Estimates for ideal, clean interfaces

AlInAs₂ (112) [zincblende (110)]/CuInSe₂ (110) / ML-predicted r2SCAN+rVV10 / separation work: 1.34 J/m²
Mo₂N (100)/Ag₂F (10-10) / ML-predicted r2SCAN+rVV10 / separation work: 2.19 J/m²
Mg₂Si (110)/BaS (100) / ML-predicted r2SCAN+rVV10 / separation work: 0.51 J/m²
ZrSi (010)/ScRh₃ (100) / ML-predicted r2SCAN+rVV10 / separation work: 6.23 J/m²
Cmcm CaPtO3(110) on F-43m TiPtGe(110) / ML-predicted r2SCAN+rVV10 / separation work: 3.99 J/m²
hexagonal NbN (10-12)/CaTi₂O₄ (001) / ML-predicted r2SCAN+rVV10 / separation work: 2.36 J/m²
hexagonal C (0001)/AuSn₄ (001) / ML-predicted r2SCAN+rVV10 / separation work: 0.35 J/m²
Pnnm FeAs2(001) on Pnma SrZnO2(001) / ML-predicted r2SCAN+rVV10 / separation work: 1.56 J/m²